* single-layer GaTe/Ru(11-20): ML-r²SCAN+rVV10 unrelaxed separation energy per unit area 2.28 J m⁻²
* monolayer ZrS3 on Ni(111): ML-r²SCAN+rVV10 unrelaxed separation energy per unit area 2.45 J m⁻²
* monolayer Sb2Te3 on Rh(110): ML-r²SCAN+rVV10 unrelaxed separation energy per unit area 3.36 J m⁻²
* single-layer PtTe₂/Ni(111): ML-r²SCAN+rVV10 unrelaxed separation energy per unit area 1.68 J m⁻²
* monolayer h-BN on IrTe2: ML-r²SCAN+rVV10 unrelaxed separation energy per unit area 0.25 J m⁻²
* monolayer α-In2Se3 (tetrahedral In down) on ZrTe2: ML-r²SCAN+rVV10 unrelaxed separation energy per unit area 0.26 J m⁻²
* single-layer BiOCl/CoSi₂(111): ML-r²SCAN+rVV10 unrelaxed separation energy per unit area 0.26 J m⁻²
* single-layer MoTe₂/Ti(0001): ML-r²SCAN+rVV10 unrelaxed separation energy per unit area 1.61 J m⁻²
* monolayer SnO on CoSi2(111): ML-r²SCAN+rVV10 unrelaxed separation energy per unit area 1.21 J m⁻²
* single-layer ZrS₂/Rh(100): ML-r²SCAN+rVV10 unrelaxed separation energy per unit area 2.31 J m⁻²
* single-layer BiOBr/Au(100): ML-r²SCAN+rVV10 unrelaxed separation energy per unit area 0.41 J m⁻²
* single-layer phosphorene/TaN(110): ML-r²SCAN+rVV10 unrelaxed separation energy per unit area 3.23 J m⁻²
* single-layer WSi₂N₄/Os(10-10): ML-r²SCAN+rVV10 unrelaxed separation energy per unit area 0.55 J m⁻²
* single-layer PtS₂/AuAl₂(111): ML-r²SCAN+rVV10 unrelaxed separation energy per unit area 1.14 J m⁻²
* single-layer α-In₂Se₃ (octahedral In down)/Fe(100): ML-r²SCAN+rVV10 unrelaxed separation energy per unit area 4.35 J m⁻²
* single-layer PtS₂/ZrC(100): ML-r²SCAN+rVV10 unrelaxed separation energy per unit area 0.84 J m⁻²
* single-layer ZrS₂/Mg(0001): ML-r²SCAN+rVV10 unrelaxed separation energy per unit area 1.10 J m⁻²
* single-layer TiS₃/Ti₂CCl₂: ML-r²SCAN+rVV10 unrelaxed separation energy per unit area 0.28 J m⁻²
* monolayer MoTe2 on ZrSiTe: ML-r²SCAN+rVV10 unrelaxed separation energy per unit area 0.29 J m⁻²
* monolayer phosphorene on Ru(10-11): ML-r²SCAN+rVV10 unrelaxed separation energy per unit area 4.95 J m⁻²
* monolayer BiOI on As(0001): ML-r²SCAN+rVV10 unrelaxed separation energy per unit area 0.23 J m⁻²
* single-layer GaS/Ir(100): ML-r²SCAN+rVV10 unrelaxed separation energy per unit area 1.44 J m⁻²
* single-layer HfS₂/Cd(0001): ML-r²SCAN+rVV10 unrelaxed separation energy per unit area 0.52 J m⁻²
* single-layer antimonene/AuAl₂(111): ML-r²SCAN+rVV10 unrelaxed separation energy per unit area 0.87 J m⁻²